Learned estimates of DFT results for possibly hypothetical materials

formula & theory & remark & result \\
\hline
interface of AlAs1−xSbx (x = 0.0625) with ZnSe, (001) orientation, at the in-plane lattice constant of GaAs0.5625P0.4375 & ML-HSE06 + SOC & this method failed a lab check & E_v(AlAs0.9375Sb0.0625) - E_v(ZnSe) 0.68 eV \\
In0.4375Ga0.5625As0.375Sb0.625/In0.25Al0.75P on InP(001) & ML-HSE06 + SOC & this method failed a lab check & E_v(In0.4375Ga0.5625As0.375Sb0.625) - E_v(In0.25Al0.75P) 1.25 eV \\
interface of GaAs1−xSbx (x = 0.5625) with In0.3125Al0.6875As0.5P0.5, (001) orientation, at the in-plane lattice constant of In0.8125Ga0.1875P & ML-HSE06 + SOC & this method failed a lab check & E_v(GaAs0.4375Sb0.5625) - E_v(In0.3125Al0.6875As0.5P0.5) 1.05 eV \\
In0.375Al0.625Sb/MgSe on GaSb(001) & ML-HSE06 + SOC & this method failed a lab check & E_v(In0.375Al0.625Sb) - E_v(MgSe) 2.27 eV \\
interface of In0.0625Al0.9375As0.3125Sb0.6875 with InxGa1−xAs (x = 0.375), (110) orientation, at the in-plane lattice constant of Ge & ML-HSE06 + SOC & this method failed a lab check & E_v(In0.0625Al0.9375As0.3125Sb0.6875) - E_v(In0.375Ga0.625As) 0.36 eV \\
interface of MgS1−xTex (x = 0.375) with CdS0.8125Se0.0625Te0.125, (001) orientation, at the in-plane lattice constant of ZnSe0.4375Te0.5625 & ML-HSE06 + SOC & this method failed a lab check & E_v(MgS0.625Te0.375) - E_v(CdS0.8125Se0.0625Te0.125) 0.17 eV \\
interface of Al0.1875Ga0.8125As0.0625Sb0.9375 with InxAl1−xP (x = 0.6875), (001) orientation, at the in-plane lattice constant of GaSb & ML-HSE06 + SOC & this method failed a lab check & E_v(Al0.1875Ga0.8125As0.0625Sb0.9375) - E_v(In0.6875Al0.3125P) 0.76 eV \\
Zn0.1875Cd0.8125Se/Hg0.25Zn0.75Se0.1875Te0.8125 on GaSb(001) & ML-HSE06 + SOC & this method failed a lab check & E_v(Zn0.1875Cd0.8125Se) - E_v(Hg0.25Zn0.75Se0.1875Te0.8125) -0.77 eV \\
interface of Si1−xGex (x = 0.8125) with InxGa1−xP (x = 0.25), (001) orientation, at the in-plane lattice constant of Al0.4375Ga0.5625P & ML-HSE06 + SOC & this method failed a lab check & E_v(Si0.1875Ge0.8125) - E_v(In0.25Ga0.75P) 0.96 eV \\
interface of GaAs with GaAs1−xPx (x = 0.375), (110) orientation, at the in-plane lattice constant of Ge & ML-HSE06 + SOC & this method failed a lab check & E_v(GaAs) - E_v(GaAs0.625P0.375) 0.12 eV \\
interface of InAs1−xSbx (x = 0.0625) with In0.625Ga0.375As0.75Sb0.25, (001) orientation, at the in-plane lattice constant of InAs & ML-HSE06 + SOC & this method failed a lab check & E_v(InAs0.9375Sb0.0625) - E_v(In0.625Ga0.375As0.75Sb0.25) -0.17 eV \\
interface of InxGa1−xP (x = 0.25) with In0.75Al0.1875Ga0.0625P, (001) orientation, at the in-plane lattice constant of GaAs & ML-HSE06 + SOC & this method failed a lab check & E_v(In0.25Ga0.75P) - E_v(In0.75Al0.1875Ga0.0625P) 0.09 eV \\
interface of HgxCd1−xS (x = 0.1875) with AlP1−xSbx (x = 0.625), (001) orientation, at the in-plane lattice constant of Zn0.25Cd0.75Se & ML-HSE06 + SOC & this method failed a lab check & E_v(Hg0.1875Cd0.8125S) - E_v(AlP0.375Sb0.625) -1.27 eV \\
interface of AlxGa1−xAs (x = 0.0625) with AlxGa1−xAs (x = 0.4375), (001) orientation, at the in-plane lattice constant of InP & ML-HSE06 + SOC & this method failed a lab check & E_v(Al0.0625Ga0.9375As) - E_v(Al0.4375Ga0.5625As) 0.21 eV \\
In0.125Ga0.875N/ZnO on AlN(10−10) & ML-HSE06 + SOC & this method failed a lab check & E_v(In0.125Ga0.875N) - E_v(ZnO) 0.08 eV \\
interface of In0.625Ga0.375As0.9375P0.0625 with InxAl1−xAs (x = 0.125), (001) orientation, at the in-plane lattice constant of GaAs & ML-HSE06 + SOC & this method failed a lab check & E_v(In0.625Ga0.375As0.9375P0.0625) - E_v(In0.125Al0.875As) 0.61 eV \\
interface of InxGa1−xSb (x = 0.4375) with AlxGa1−xSb (x = 0.125), (001) orientation, at the in-plane lattice constant of In0.5Al0.5As & ML-HSE06 + SOC & this method failed a lab check & E_v(In0.4375Ga0.5625Sb) - E_v(Al0.125Ga0.875Sb) 0.22 eV \\
interface of AlAs1−xPx (x = 0.375) with AlAs1−xPx (x = 0.0625), (001) orientation, at the in-plane lattice constant of GaAs & ML-HSE06 + SOC & this method failed a lab check & E_v(AlAs0.625P0.375) - E_v(AlAs0.9375P0.0625) -0.10 eV \\
interface of Zn0.1875Cd0.125Mg0.6875S with ZnxMg1−xSe (x = 0.25), (110) orientation, at the in-plane lattice constant of InP & ML-HSE06 + SOC & this method failed a lab check & E_v(Zn0.1875Cd0.125Mg0.6875S) - E_v(Zn0.25Mg0.75Se) -0.39 eV \\
interface of Al0.3125Ga0.6875As0.0625P0.9375 with AlxGa1−xP (x = 0.375), (110) orientation, at the in-plane lattice constant of GaAs & ML-HSE06 + SOC & this method failed a lab check & E_v(Al0.3125Ga0.6875As0.0625P0.9375) - E_v(Al0.375Ga0.625P) 0.07 eV \\
interface of InxAl1−xAs (x = 0.75) with InxGa1−xAs (x = 0.125), (001) orientation, at the in-plane lattice constant of GaAs & ML-HSE06 + SOC & this method failed a lab check & E_v(In0.75Al0.25As) - E_v(In0.125Ga0.875As) 0.08 eV \\
interface of ZnS1−xTex (x = 0.4375) with CdxMg1−xS (x = 0.0625), (001) orientation, at the in-plane lattice constant of InP & ML-HSE06 + SOC & this method failed a lab check & E_v(ZnS0.5625Te0.4375) - E_v(Cd0.0625Mg0.9375S) 1.80 eV \\
Al0.125Ga0.875As0.875P0.125/In0.1875Ga0.8125As on AlAs(001) & ML-HSE06 + SOC & this method failed a lab check & E_v(Al0.125Ga0.875As0.875P0.125) - E_v(In0.1875Ga0.8125As) -0.17 eV \\
interface of In0.4375Ga0.5625As0.9375P0.0625 with In0.125Ga0.875As0.125Sb0.875, (001) orientation, at the in-plane lattice constant of GaSb & ML-HSE06 + SOC & this method failed a lab check & E_v(In0.4375Ga0.5625As0.9375P0.0625) - E_v(In0.125Ga0.875As0.125Sb0.875) -0.35 eV \\
interface of In0.8125Ga0.1875As0.5625P0.4375 with In0.375Al0.5Ga0.125As, (001) orientation, at the in-plane lattice constant of GaAs0.625Sb0.375 & ML-HSE06 + SOC & this method failed a lab check & E_v(In0.8125Ga0.1875As0.5625P0.4375) - E_v(In0.375Al0.5Ga0.125As) 0.15 eV \\
interface of InSb with InxAl1−xSb (x = 0.875), (001) orientation, at the in-plane lattice constant of In0.8125Ga0.1875Sb & ML-HSE06 + SOC & this method failed a lab check & E_v(InSb) - E_v(In0.875Al0.125Sb) 0.08 eV \\
interface of In0.9375Al0.0625As0.5P0.5 with Hg0.25Zn0.375Cd0.1875Mg0.1875Se, (001) orientation, at the in-plane lattice constant of InP & ML-HSE06 + SOC & this method failed a lab check & E_v(In0.9375Al0.0625As0.5P0.5) - E_v(Hg0.25Zn0.375Cd0.1875Mg0.1875Se) 0.56 eV \\
interface of InxAl1−xP (x = 0.3125) with AlxGa1−xP (x = 0.3125), (001) orientation, at the in-plane lattice constant of GaAs0.5P0.5 & ML-HSE06 + SOC & this method failed a lab check & E_v(In0.3125Al0.6875P) - E_v(Al0.3125Ga0.6875P) -0.23 eV \\
MgS0.4375Se0.5Te0.0625/AlAs0.75Sb0.25 on In0.75Al0.25As(001) & ML-HSE06 + SOC & this method failed a lab check & E_v(MgS0.4375Se0.5Te0.0625) - E_v(AlAs0.75Sb0.25) -1.62 eV \\
MgSe/Al0.625Ga0.375As on InP(110) & ML-HSE06 + SOC & this method failed a lab check & E_v(MgSe) - E_v(Al0.625Ga0.375As) -1.81 eV \\
interface of Ge with AlAs1−xPx (x = 0.8125), (001) orientation, at the in-plane lattice constant of GaAs & ML-HSE06 + SOC & this method failed a lab check & E_v(Ge) - E_v(AlAs0.1875P0.8125) 1.47 eV \\
Si0.6875Ge0.3125/Si0.46875Ge0.53125 on Si0.78125Ge0.21875(001) & ML-HSE06 + SOC & this method failed a lab check & E_v(Si0.6875Ge0.3125) - E_v(Si0.46875Ge0.53125) -0.23 eV \\